Predictions of a model fitted to DFT for known or invented materials (not simulated directly):

| crystal | symmetry | case | method | remark | result |
|---|---|---|---|---|---|
| Ba3CaMg2Sc6Zn4 | P-1 | neutral Ca vacancy, Ca-rich | ML-r²SCAN | - | formation energy 1.4 eV |
| K5AgCl6 | C2/m | (100) facet, from the bulk band edges | ML-r2SCAN+rVV10 | - | ionization energy 5.4 eV |
| Zn2SSe | I-42d | point defect S_Zn | ML-DD-RSH-CAM | further charges may be stable | transition level above valence band (0/-1) 2.2 eV |
| B2Mo2C3 | C2/m | (31-1) facet | ML-r²SCAN | - | surface energy 1.5 J/m2 |
| β-Na2ThF6 | - | - | ML-r²SCAN | - | electronic permittivity by r2SCAN 2.2 |
| Sn on GaP(110) | - | - | ML-r²SCAN | - | interface energy 0.6 J/m² |
| CaEr2BiS2O2F3 | P21/m | (10-1) surface, from the bulk band edges | ML-r²SCAN | 4f levels left out | ionization energy 5.3 eV |
| KAlO2 (potassium metaaluminate) | R-3m | (01-12) facet, from the bulk band edges | ML-r²SCAN | - | ionization energy 3.8 eV |
| RhPt6Cu | P4/mmm | - | ML-r²SCAN | - | estimated band gap 0.0 eV |
| HoAu4 | I4/m | (001) surface | ML-r²SCAN | - | surface energy 1.2 J/m2 |
| In0.8125Ga0.1875As0.6875P0.3125/In0.4375Al0.5625As0.625Sb0.375 interface grown on GaSb(001) | - | - | ML-HSE06 with spin–orbit coupling | this method failed a lab check | hole barrier from the first layer into the second -0.1 eV |
| InAs1−xPx (x = 0.1875)/Zn0.375Mg0.625Se0.75Te0.25 interface grown on Zn0.625Cd0.375Se(001) | - | - | ML-HSE06 with spin–orbit coupling | this method failed a lab check | electron barrier from the first layer into the second 1.0 eV |
| SrLaY2Mn2 | P-3m1 | - | ML-r2SCAN+rVV10 | - | shear modulus 18 GPa |
| YMg2Cd2 | Amm2 | - | ML-r²SCAN | - | estimated band gap 0.0 eV |
| SiAlYOxNy glass (Si:Al:Y = 74:19:7, O:N = 85:15) | - | - | ML-r²SCAN | a learned potential made the glass | static dielectric constant 6.0 |
| GaCo/amorphous SiO2 | - | - | ML-r²SCAN | a learned potential made the glass | unrelaxed work of separation 0.1 J/m² |